Estimated by a model fitted to DFT

According to ML-HSE06, P on C's site next to interstitial Li in 4H-SiC (P63mc) has a binding energy (positive if they attract) (Fermi level at mid-gap) of -0.28 eV.